amorphous Si74Al26 oxynitride with 23% N
functional: ML-DFT (r2SCAN)
remark: a learned potential made the glass
estimated band gap including tail states: 3.93 eV

a-As24Te3Se73
functional: ML-hybrid DFT (HSE06)
remark: a learned potential made the glass
estimated electronic gap not counting tail states: 2.09 eV

amorphous Al67Sc23Ta10 oxide
functional: ML-hybrid DFT (HSE06)
remark: a learned potential made the glass
estimated band gap including tail states: 5.24 eV

amorphous Sb73Y16Sc11 oxynitride with 5% N
functional: ML-hybrid DFT (HSE06)
remark: a learned potential made the glass
estimated band gap including tail states: 3.39 eV

amorphous 50.3SiO2·35.4MgO·14.3Al2O3
functional: ML-hybrid DFT (HSE06)
remark: a learned potential made the glass
estimated band gap including tail states: 5.40 eV

a-Ga8As9Te8Se75
functional: ML-hybrid DFT (HSE06)
remark: a learned potential made the glass
estimated electronic gap not counting tail states: 1.82 eV

amorphous Si54Al25Sr21 oxynitride with 8% N
functional: ML-hybrid DFT (HSE06)
remark: a learned potential made the glass
estimated band gap including tail states: 4.82 eV

amorphous Al59Y27Si14 oxide
functional: ML-DFT (r2SCAN)
remark: a learned potential made the glass
estimated band gap including tail states: 4.36 eV

a-Ge39Si8Sb16S37
functional: ML-r2SCAN+D3
remark: a learned potential made the glass
estimated electronic gap not counting tail states: 1.35 eV

amorphous 49.4SrO·38.2SiO2·12.4Y2O3
functional: ML-DFT (r2SCAN)
remark: a learned potential made the glass
estimated band gap including tail states: 4.13 eV

amorphous 85.1SiO2·14.9Al2O3
functional: ML-DFT (r2SCAN)
remark: a learned potential made the glass
estimated band gap including tail states: 4.89 eV

amorphous As17S7Se76
functional: ML-hybrid DFT (HSE06)
remark: a learned potential made the glass
estimated electronic gap not counting tail states: 2.21 eV

amorphous 63.9SiO2·25.9Sc2O3·10.2La2O3
functional: ML-hybrid DFT (HSE06)
remark: a learned potential made the glass
estimated band gap including tail states: 5.64 eV

amorphous Mg36Si32Al20Ti12 oxide
functional: ML-hybrid DFT (HSE06)
remark: a learned potential made the glass
estimated band gap including tail states: 4.68 eV

a-Al0.61Si0.39O0.994N0.468
functional: ML-DFT (r2SCAN)
remark: a learned potential made the glass
estimated band gap including tail states: 3.39 eV

a-Al9As21Sb70
functional: ML-hybrid DFT (HSE06)
remark: a learned potential made the glass
estimated electronic gap not counting tail states: 1.36 eV

amorphous 66.7SrO·26Sc2O3·7.3Ta2O5
functional: ML-DFT (r2SCAN)
remark: a learned potential made the glass
estimated band gap including tail states: 3.74 eV

amorphous Al57S43 oxynitride with 24% N
functional: ML-DFT (r2SCAN)
remark: a learned potential made the glass
estimated band gap including tail states: 3.35 eV

a-Sb27Se73
functional: ML-hybrid DFT (HSE06)
remark: a learned potential made the glass
estimated electronic gap not counting tail states: 1.38 eV

a-Si0.62La0.38O1.207N0.402
functional: ML-DFT (r2SCAN)
remark: a learned potential made the glass
estimated band gap including tail states: 3.42 eV

amorphous Ga11As3Te50S36
functional: ML-hybrid DFT (HSE06)
remark: a learned potential made the glass
estimated electronic gap not counting tail states: 1.40 eV

a-Ge38Se11S51
functional: ML-r2SCAN+D3
remark: a learned potential made the glass
estimated electronic gap not counting tail states: 2.04 eV

a-Si0.42La0.38Y0.2O1.286N0.282
functional: ML-DFT (r2SCAN)
remark: a learned potential made the glass
estimated band gap including tail states: 3.46 eV

amorphous As76Ti24 oxynitride with 11% N
functional: ML-DFT (r2SCAN)
remark: a learned potential made the glass
estimated band gap including tail states: 2.40 eV